Values estimated by a neural network for known or invented materials.

## tin(110) on top of Bi2Te2Se(0001)
ML-r2SCAN+rVV10 results
remark: this method failed a lab check
work of separation W_sep: 0.36 J/m2

## iridium oxide (110) on top of lanthanum oxytelluride (101)
ML-r2SCAN+rVV10 results
remark: this method failed a lab check
work of separation W_sep: 1.49 J/m2

## dysprosium(0001) on top of titanium dioxide (100) (P42/mnm)
ML-r2SCAN+rVV10 results
remark: this method failed a lab check
work of separation W_sep: 2.97 J/m2

## R-3m BaTiF6(10-10) on R-3m KErTe2(10-14)
ML-r2SCAN+rVV10 results
remark: this method failed a lab check
work of separation W_sep: 0.39 J/m2

## sodium fluoride (100) on top of mercuric fluoride (111)
ML-r2SCAN+rVV10 results
remark: this method failed a lab check
work of separation W_sep: 0.51 J/m2

## MgAu(111) on top of yttrium orthoaluminate (110)
ML-r2SCAN+rVV10 results
remark: this method failed a lab check
work of separation W_sep: 1.41 J/m2

## zinc oxide (10-10) on top of Ta2Ni(110)
ML-r2SCAN+rVV10 results
remark: this method failed a lab check
work of separation W_sep: 3.58 J/m2

## ceria(111) on top of indium nitride (11-20)
ML-r2SCAN+rVV10 results
remark: this method failed a lab check
work of separation W_sep: 1.34 J/m2

## tantalum hemicarbide (10-10) on top of HgCdTe2(112) [zincblende (110)], fit 2
ML-r2SCAN+rVV10 results
remark: this method failed a lab check
work of separation W_sep: 2.55 J/m2

## SmSI(0001) on top of copper gallium sulfide (110)
ML-r2SCAN+rVV10 results
remark: this method failed a lab check
work of separation W_sep: 0.18 J/m2

## P63/mmc Sc2O2S(0001) on Immm Na2PtO2(011), fit 2
ML-r2SCAN+rVV10 results
remark: this method failed a lab check
work of separation W_sep: 0.58 J/m2

## silver(110) on top of beryllium selenide (110)
ML-r2SCAN+rVV10 results
remark: this method failed a lab check
work of separation W_sep: 0.60 J/m2